Compound & Space group & Case & Theory & Remark & Result \\
\hline
glassy Ge–As–Se (29 at.% Ge, 42 at.% As and 29 at.% Se) & - & - & ML-r2SCAN+rVV10 & a learned potential made the glass & elastic modulus (E) 31 GPa \\
In$_{x}$Ga$_{1-x}$As (x = 0.5625)/InP on GaAs(001) & - & - & ML-HSE06 with spin–orbit coupling & this method failed a lab check & VBM of In$_{0.5625}$Ga$_{0.4375}$As relative to InP 0.5 eV \\
rhombohedral Ti$_{2}$La$_{2}$O$_{5}$Se$_{2}$ & No. 160 & - & ML-r²SCAN & - & bulk elastic modulus 102 GPa \\
orthorhombic NaAlF$_{4}$(010)/orthorhombic Ba$_{2}$ZnSb$_{2}$(010) interface & - & - & ML-r2SCAN+rVV10 & this method failed a lab check & work of separation 0.4 J/m² \\
hexagonal Pd$_{7}$Na & No. 194 & (10-13) surface plane & ML-r²SCAN & - & surface energy 1.4 J/m² \\
orthorhombic Ni$_{5}$VTiRa & No. 26 & - & ML-HSE & - & predicted E$_{gap}$ 0.0 eV \\
P4/nmm ZrSiSe(001) on P42/mnm CoF2(100) & - & - & ML-r2SCAN+rVV10 with HSE06 band edges & this method failed a lab check & electron Schottky barrier 1.8 eV \\
tetragonal Pd$_{2}$Ni$_{9}$Ga & No. 123 & - & ML-r²SCAN & - & E$_{form}$ 0.0 eV/atom \\
monoclinic AuRh$_{9}$Zn$_{4}$Mg$_{18}$La$_{2}$ & No. 8 & - & ML-r²SCAN & - & E$_{form}$ -0.4 eV/atom \\
triclinic C$_{18}$H$_{10}$Cl$_{8}$CuF$_{4}$N$_{2}$O$_{2}$ & No. 2 & - & ML-r2SCAN+rVV10 & - & bulk elastic modulus 14 GPa \\
Sr6Pd5 & Immm & - & ML-r²SCAN & - & elastic shear modulus 17 GPa \\
trigonal ordered Sr$_{1.5}$Ca$_{0.5}$Y$_{3}$ScO$_{8}$ & No. 147 & - & ML-r²SCAN & - & bulk elastic modulus 132 GPa \\
orthorhombic CdRbCl$_{3}$ & No. 62 & manganese incorporated on the cadmium sublattice & ML-HSE & further charges may be stable & (+1/0) thermodynamic transition level above the valence band edge 1.1 eV \\
CdSe(000-1)–PdSn interface & - & - & ML-r²SCAN & - & areal energy density of the interface 0.8 J/m² \\
triclinic Al$_{3}$SbTe$_{3}$MoS$_{4}$ & No. 2 & - & ML-r2SCAN+rVV10 & - & elastic shear modulus 16 GPa \\
monoclinic Gd$_{2}$GeO$_{5}$ & No. 15 & neutral germanium vacancy defect, Ge-rich & ML-r²SCAN & - & E$_{f}$ 9.2 eV \\
monoclinic RuNi$_{2}$La$_{2}$ & No. 15 & - & ML-HSE & - & predicted E$_{gap}$ 0.0 eV \\
triclinic Bi$_{4}$P$_{6}$O$_{18}$ & No. 2 & (001) surface plane, from the bulk band edges & ML-r2SCAN+rVV10 & - & IP 6.1 eV \\
amorphous Sb23Ge26Te24Se27 & - & - & ML-r²SCAN & a learned potential made the glass & static dielectric constant 31 \\
cubic Ca & No. 225 & single iron impurity atom & ML-r²SCAN & - & ΔH$_{sol}$ (elemental solute reference) 1.4 eV \\
monoclinic Mo$_{2}$ZnS$_{2}$O$_{3}$ & No. 5 & (311) surface plane, from the bulk band edges & ML-HSE & - & IP 5.6 eV \\
Ga(010) on diamond-type C(111) & - & - & ML-r2SCAN+rVV10 & this method failed a lab check & work of separation 0.8 J/m² \\
orthorhombic ZnNi$_{3}$Fe$_{2}$ & No. 65 & (131) surface plane & ML-r²SCAN & - & surface energy 2.0 J/m² \\
ZnS(001)–ScGa$_{3}$ interface & - & - & ML-r²SCAN & - & areal energy density of the interface -0.2 J/m² \\